Machine-learning estimates, not calculations

I4/mmm Gd2BiO2(101) on P-421c Pd4S(110)
functional: estimated r2SCAN+rVV10
work of separation: 2.4 J/m²

TaO2(100) grown on Ag2SeO4(001)
functional: estimated r2SCAN+rVV10
remark: this method failed a lab check: work of separation
work of separation: 2.6 J/m²

TiAl(101)/ZnF2(100) (rutile structure)
functional: estimated r2SCAN+rVV10
remark: this method has passed no lab check, and failed one on pairs that react
work of separation: 2.1 J/m²

VN(100) grown on AlB2-type YSi2(10-10)
functional: estimated r2SCAN+rVV10
work of separation: 1.5 J/m²

MnIr(112) grown on CdBr2(0001) [4H polytype]
functional: estimated r2SCAN+rVV10
remark: this method failed a lab check: work of separation
work of separation: 0.5 J/m²

ScRh3(100) grown on AlSb(100)
functional: estimated r2SCAN+rVV10
remark: this method failed a lab check: work of separation
work of separation: 3.9 J/m²

Cu3Al(001) grown on BaBr2(001)
functional: estimated r2SCAN+rVV10
remark: this method failed a lab check: work of separation
work of separation: 0.6 J/m²

HfW2(100) grown on VB(010)
functional: estimated r2SCAN+rVV10
work of separation: 5 J/m²

LaZn(110) grown on InGaSb2(001) [zincblende (100)]
functional: estimated r2SCAN+rVV10
remark: this method failed a lab check: work of separation
work of separation: 1.7 J/m²

YSe(100) grown on ZrSi(001)
functional: estimated r2SCAN+rVV10
work of separation: 1.3 J/m²

P63/mmc V2GaC(10-10) on I-42d MgSiAs2(101)
functional: estimated r2SCAN+rVV10
remark: this method failed a lab check: work of separation
work of separation: 1.4 J/m²

LaGa2(0001) grown on Rh2P(111)
functional: estimated r2SCAN+rVV10
work of separation: 2.7 J/m²

RbBr(100) grown on BeSiN2(010)
functional: estimated r2SCAN+rVV10
work of separation: 0.6 J/m²

Fd-3m Ge(100) on Pbam Ca2SnO4(010)
functional: estimated r2SCAN+rVV10
work of separation: 1.3 J/m²

B13C2(0001) grown on CoSi2(111)
functional: estimated r2SCAN+rVV10
work of separation: 3.3 J/m²

Sc3InN(110) grown on FeAl6(001)
functional: estimated r2SCAN+rVV10
work of separation: 2.4 J/m²

Bi(01-12) grown on Na(100)
functional: estimated r2SCAN+rVV10
work of separation: 0.9 J/m²

NbGa3(001) grown on NdSF(001)
functional: estimated r2SCAN+rVV10
remark: this method failed a lab check: work of separation
work of separation: 1.7 J/m²

TaO2(110) grown on TaB2(10-11)
functional: estimated r2SCAN+rVV10
work of separation: 1.5 J/m²

Fm-3m Pb(100) on P4/nmm AgLaOS(001)
functional: estimated r2SCAN+rVV10
remark: this method failed a lab check: work of separation
work of separation: 1.2 J/m²

SrMg(111) grown on Mn5Ge3(10-10)
functional: estimated r2SCAN+rVV10
work of separation: 1.9 J/m²

cubic TaN(100) grown on BeSiN2(010)
functional: estimated r2SCAN+rVV10
remark: this method failed a lab check: work of separation
work of separation: 2.3 J/m²

NbTe2(20-1) grown on cubic TaN(100)
functional: estimated r2SCAN+rVV10
work of separation: 1.4 J/m²

TiH2(101) grown on Mo2GaC(0001)
functional: estimated r2SCAN+rVV10
work of separation: 4.3 J/m²

Pm-3m TbMg(111) on Fm-3m Au(111)
functional: estimated r2SCAN+rVV10
work of separation: 3.1 J/m²

HoHg(100) grown on Ni3Se2(10-11)
functional: estimated r2SCAN+rVV10
work of separation: 2.8 J/m²

TaAs2(20-1) grown on Ag2BaSnS4(001)
functional: estimated r2SCAN+rVV10
remark: this method failed a lab check: work of separation
work of separation: 0.8 J/m²

monoclinic MoO2(10-1) grown on Co2Si(001)
functional: estimated r2SCAN+rVV10
work of separation: 1.9 J/m²

Pm-3m YPt3(100) on Pm-3m ZrIr3(111)
functional: estimated r2SCAN+rVV10
work of separation: 4.3 J/m²

Cd(0001)/Al-terminated V2AlC(0001) (211 MAX structure)
functional: estimated r2SCAN+rVV10
remark: this method has passed no lab check, and failed one on pairs that react
work of separation: 1.4 J/m²

P-6m2 GaSe(0001) on Pmn21 Ag3PS4(010)
functional: estimated r2SCAN+rVV10
work of separation: 0.3 J/m²

Pb(111)/Mo2C(110) (ζ-Fe2N structure)
functional: estimated r2SCAN+rVV10
remark: this method has passed no lab check, and failed one on pairs that react
work of separation: 2.3 J/m²